Learned estimates of DFT results for materials that may not exist (not simulated directly):

Q: What does ML-DFT-r2SCAN give for the W host with Tc solute at T = 550 K?
A: The free energy of solute segregation to grain boundaries is -0.64 eV.

Q: What does ML-DFT-r2SCAN give for a-Al₂O₃ with a crystalline NbRuY₂ metal gate, with 4.5 interfacial O atoms per nm² (remark: a learned potential made the glass; this method failed a lab check)?
A: The effective workfunction Φ_eff is 3.23 eV.

Q: What does ML-DFT-r2SCAN give for Mg and Sn on each other's sites in Mg2Sn (space group Pnma) (charge: 0)?
A: The energy cost of swapping two nearby atoms is 1.39 eV.

Q: What does ML-DFT-r2SCAN give for triclinic Ba₂MgNiGe₂O₈ (space group #2)?
A: The average LTC at room temperature excluding isotope scattering, from r2SCAN Boltzmann transport calculations is 2.91 W/mK.

Task: estimate the ML-DFT-r2SCAN result for the 6H-SiC(0001)/HfSn interface.
Answer: interfacial energy 1.34 J/m²

Q: What does ML-DFT-HSE06 give for triclinic Se₂Al (space group #1)?
A: The ε_inf is 6.30.

Q: What does ML-r2SCAN+rVV10 give for a bilayer of Ba(OH)₂(H₂O) (remark: this method failed a lab check)?
A: The interfacial work of separation is 0.578 J/m².

Task: estimate the ML-DFT-r2SCAN result for the monoclinic CuAu₃Al (131) surface (space group #12).
Answer: γ_surf 0.99 J/m²

Task: estimate the ML-DFT-r2SCAN result for orthorhombic SrZnAs₂ (space group #62).
Answer: estimated bandgap energy 0.00 eV

Q: What does an ML model of the study of adsorption in HSE06+D4 (starting from r2SCAN's structures) give for the orthorhombic YScN₂ (101) surface (space group #33)?
A: The energy change on sulfur adsorption using the HSE06 hybrid functional with Grimme's D4 dispersion is -2.25 eV.

Q: What does ML-r2SCAN+rVV10 give for a VN(100) contact to 1L PtSe₂?
A: The unrelaxed interfacial cleavage energy is 0.81 J/m².

Task: estimate the ML-r2SCAN+rVV10 result for amorphous Ge37Ga63 (remark: a learned potential made the glass).
Answer: formation energy 0.17 eV per atom

Task: estimate the ML-r2SCAN, quasi-harmonic to first order result for orthorhombic TmYIn₁₀ (space group #47).
Answer: average linear CTE at room temperature (r2SCAN) 19.4 ppm/°C

Q: What does ML-DFT-r2SCAN give for tetragonal ScPt₉In₂ (space group #123)?
A: The heat of formation is -0.66 eV per atom.

Task: estimate the ML-r2SCAN+rVV10 with HSE06 band edges result for cubic LiI(110) on top of cubic Ge(110).
Answer: ΔEv (film relative to the substrate) -2.46 eV

Task: estimate the ML model of a dielectric-dependent hybrid + SOC result for the β-Al₀.₅In₀.₂₅Ga₁.₂₅O₃/β-Al₁.₂₅Ga₀.₇₅O₃ heterojunction, pseudomorphic on β-Al₁.₂₅In₀.₂₅Ga₀.₅O₃(2̄01) (remark: this method failed a lab check).
Answer: ΔEc (second layer relative to the first layer) 0.79 eV